Task: estimate the ML-r2SCAN result for CoSiV (space group Pnma).
Answer: average linear thermal expansion coefficient at 300 K 7.9 ppm/K

Q: What does ML-r2SCAN+rVV10 give for a neutral silver vacancy defect (VAg) in Ag$_{2}$BInS$_{4}$ (space group I-4) (silver chemical potential at its upper limit)?
A: The formation enthalpy is 0.72 eV.

Q: What does ML-r2SCAN+rVV10 give for Hf$_{4}$Na$_{2}$O$_{9}$ (space group P-1)?
A: The modulus of rigidity is 61 GPa.

Q: What does ML-HSE06 give for Ag$_{2}$BGaO$_{4}$ (space group I4/mmm)?
A: The predicted VBM–CBM gap is 1.64 eV.

Q: What does ML-r2SCAN+rVV10 give for S$_{2}$SeSr (101) (space group P-42$_{1}$m) (from the bulk band edges)?
A: The ionization potential (IP) is 5.02 eV.

Task: estimate the ML-r2SCAN with hybrid band edges result for a film of amorphous Al$_{2}$Hf$_{2}$O$_{7}$ on InP (remark: a learned potential made the glass; this method failed a lab check).
Answer: conduction band lineup (Al$_{2}$Hf$_{2}$O$_{7}$ measured from InP) 2.89 eV

Task: estimate the ML-r2SCAN+rVV10 result for the Hf(10-10)/1L-MoSSe (S side down) junction.
Answer: work of separation without relaxation 4.08 J/m2

Q: What does ML-r2SCAN+U give for La$_{4}$MoO$_{12}$Sr$_{3}$ (space group P2$_{1}$/m)?
A: The modulus of rigidity is 46.1 GPa.